# Values estimated by a neural network

Formula & Space group & Functional & Estimated band gap E$_g$ [eV] \\
\hline
Mg4Rh6MnSb6 & Im-3m & ML-r2SCAN & 0.00 \\